Hf3NiGe2 (C2/c), neutral Ni vacancy, Ni-rich by ML-r2SCAN → E_form 1.62 eV
Ni₃Ho₄O₁₀ (Cmce), point defect V_O⁰, O-rich regime by ML-r2SCAN+U → E_form 2.10 eV
SnSO4 (P-1), neutral O vacancy, O-rich by ML-r2SCAN → E_form 2.61 eV
MgNi3O4 (I4/mmm), neutral Mg vacancy, Mg-rich by ML-r2SCAN+U → E_form 7.06 eV
Ga₃Ba₃SbSi₂O₁₄ (P1), point defect V_Ga⁰, Ga-rich regime by ML-r2SCAN → E_form 9.07 eV
ordered ZnTe₀.₈₇₅S₀.₁₂₅ (F-43m), point defect V_Te⁰, Te-rich regime by ML-r2SCAN+rVV10 → E_form 3.27 eV
ruthenium monoboride (I4₁/amd), point defect V_Ru⁰, Ru-rich regime by ML-r2SCAN → E_form 2.60 eV
Cu₂Zn₃Sc₂ (Cmmm), point defect V_Cu⁰, Cu-rich regime by ML-r2SCAN → E_form 0.96 eV
Y₂NaPS₂ (P-3m1), point defect V_Y⁰, Y-rich regime by ML-r2SCAN+rVV10 → E_form 7.71 eV
X1-holmium oxyorthosilicate, point defect V_O⁰, O-rich regime by ML-r2SCAN → E_form 5.93 eV
CdCu₂SiSe₄ (Pmn2₁), point defect V_Cu⁰, Cu-rich regime by ML-r2SCAN → E_form 0.13 eV
Hf₃Lu₆Gd₁₀Sb₉O₄₈ (P-1), point defect V_Sb⁰, Sb-rich regime by ML-r2SCAN → E_form 0.59 eV